Compound & Symmetry & Theory & Bulk modulus [GPa] \\
\hline
Bi$_2$In$_4$S$_9$ & P2$_1$/m & ML-r²SCAN+rVV10 & 41.8 \\